Estimated by a model fitted to DFT

- R-3m Ti5Al2C3(0001) on Fm-3m Co2MnSn(111): ML-predicted r2SCAN+rVV10 W<sub>sep</sub> 4.73 J m⁻²
- K (110)/ReB<sub>2</sub> (11−20) (rhenium diboride type): ML-predicted r2SCAN+rVV10 (remark: this method has passed no lab check, and failed one on pairs that react) W<sub>sep</sub> 1.44 J m⁻²
- TaSe<sub>3</sub> (001) covered by ZrRu (110): ML-predicted r2SCAN+rVV10 W<sub>sep</sub> 2.33 J m⁻²
- TbVO<sub>4</sub> (110) covered by ZrRu (100): ML-predicted r2SCAN+rVV10 (remark: this method failed a lab check: work of separation) W<sub>sep</sub> 2.46 J m⁻²
- I-42d CuInSe2(110) on I4/mcm TlInTe2(110): ML-predicted r2SCAN+rVV10 W<sub>sep</sub> 0.79 J m⁻²
- CrCl<sub>3</sub> (0001) covered by Nb<sub>2</sub>AlC (0001): ML-predicted r2SCAN+rVV10 (remark: this method failed a lab check: work of separation) W<sub>sep</sub> 0.97 J m⁻²
- V<sub>8</sub>N (110) covered by YPt<sub>3</sub> (110): ML-predicted r2SCAN+rVV10 W<sub>sep</sub> 5.7 J m⁻²
- FeAl<sub>3</sub>Si<sub>2</sub> (001) covered by Pb (111): ML-predicted r2SCAN+rVV10 W<sub>sep</sub> 1.69 J m⁻²
- CoSi<sub>2</sub> (110) covered by V (100): ML-predicted r2SCAN+rVV10 W<sub>sep</sub> 4 J m⁻²
- P63/mmc SrAgP(10-10) on Pnma MoO3(100): ML-predicted r2SCAN+rVV10 W<sub>sep</sub> 0.67 J m⁻²
- Sr<sub>2</sub>TiO<sub>4</sub> (110) covered by Ta<sub>4</sub>AlC<sub>3</sub> (0001): ML-predicted r2SCAN+rVV10 (remark: this method failed a lab check: work of separation) W<sub>sep</sub> 1.6 J m⁻²
- Dy (10-11) covered by Pt<sub>3</sub>Ge (101): ML-predicted r2SCAN+rVV10 W<sub>sep</sub> 4.04 J m⁻²